compound	space group	functional	predicted band gap [eV]
CaScAg5Hg3	I4/mmm	ML-r²SCAN	0.00
tetragonal Rh2Pd18Ni4Fe9ScMg2	No. 99	ML-r²SCAN	0.00